Approximate values: calculated results with some random noise added.

The approximate DFT (r2SCAN) result for the Eb(sol–vac) (attraction positive) of diffusion of the Al_Ag-V_Ag complex in fcc Ag is 0.04 eV.
Note that the approximate hybrid DFT (HSE06) (-1/+1) charge transition level above the VBM for Zr on Si's site next to interstitial H in alpha-quartz SiO2 (P3221) is about 5.06 eV.
The predicted E(impurity at interface) − E(impurity in bulk Si) for substitutional As on Ge or Si sites at the Si₀.₇₅Ge₀.₂₅/Si(110) interface (0.6 x 10^14 cm^-2) (remark: the alloy is an ordered stand-in), using approximate DFT (r2SCAN), is about -0.03 eV.
For silver containing dissolved silicon at 550 kelvin, the minimum segregation energy expected from approximate DFT (r2SCAN) is about -0.6 eV.
[approximate hybrid DFT (HSE06)] The impurity energy in bulk Si₀.₇₅Ge₀.₂₅ relative to bulk silicon for substitutional Te on Ge or Si sites at the Si₀.₇₅Ge₀.₂₅/Si(110) interface (1.19 x 10^14 cm^-2) (remark: the alloy is an ordered stand-in) is -0.10 eV.
The value we adopt for the approximate dielectric-dependent hybrid with spin–orbit coupling ΔEc (LaYO₃ relative to LaInO₃) of the interface of LaInO₃ with LaYO₃ grown on LaYO₃(001) (remark: this method failed a lab check: barrier for electrons) is 2.03 eV.
The approximate DFT (r2SCAN) result for the ΔEv (Si₀.₇₅Ge₀.₂₅ relative to Si) of the heterojunction formed by Si₀.₇₅Ge₀.₂₅ on (110)-oriented Si (remark: the alloy is an ordered stand-in) is about 0.19 eV.
